Predictions of a model fitted to DFT (not first-principles results).

When CuSe2 on GaN(10-10) is calculated with ML-r2SCAN with HSE06 band edges (remark: this method failed a lab check), the barrier height ΦBn is 1.33 eV. When C6H10Br2HgN2S4 (P-1) is calculated with ML-r2SCAN+rVV10, the formation energy is -0.13 eV per atom.